Machine-learning estimates, not calculations

According to ML-predicted r²SCAN+rVV10, Fm-3m NdS(100) on Fd-3m PrPt2(100) has an interfacial work of separation of 1.93 J/m^2.

According to ML-predicted r²SCAN+rVV10, Hf3AlN (001) on a SrZnO2 (100) substrate (remark: this method failed a lab check: work of separation) has an interfacial work of separation of 2.57 J/m^2.

According to ML-predicted r²SCAN+rVV10, AuSn4 (010) on a CuPN2 (101) substrate (remark: this method failed a lab check: work of separation) has an interfacial work of separation of 1.77 J/m^2.

At the ML-predicted r²SCAN+rVV10 level, Tc (10-11) on a rhombohedral Ga2O3 (10-11) substrate (remark: this method failed a lab check: work of separation) shows an interfacial work of separation of 2.69 J/m^2.

According to ML-predicted r²SCAN+rVV10, P42/mnm TaO2(100) on Pm-3m MgAg(110) has an interfacial work of separation of 1.01 J/m^2.

According to ML-predicted r²SCAN+rVV10, Si (100) on a RbYS2 (11-20) substrate has an interfacial work of separation of 0.94 J/m^2.

At the ML-predicted r²SCAN+rVV10 level, Cu2CdSiSe4 (110) on a SrZn2As2 (10-11) substrate shows an interfacial work of separation of 0.45 J/m^2.

At the ML-predicted r²SCAN+rVV10 level, Fm-3m Ag(110) on Pnma PtSi(101) shows an interfacial work of separation of 2.42 J/m^2.

According to ML-predicted r²SCAN+rVV10, Cu(001) on TiAl-ended Ti3AlN(001) (antiperovskite structure) (remark: this method has passed no lab check, and failed one on pairs that react) has an interfacial work of separation of 3.1 J/m^2.

According to ML-predicted r²SCAN+rVV10, ZrMo2 (111) on a TaTe2 (20-1) substrate has an interfacial work of separation of 2 J/m^2.

According to ML-predicted r²SCAN+rVV10, Pd3S (001) on a Gd3GaO6 (110) substrate (remark: this method failed a lab check: work of separation) has an interfacial work of separation of 1.28 J/m^2.

At the ML-predicted r²SCAN+rVV10 level, HfW2 (100) on a Ca3WO6 (010) substrate (remark: this method failed a lab check: work of separation) shows an interfacial work of separation of 2.32 J/m^2.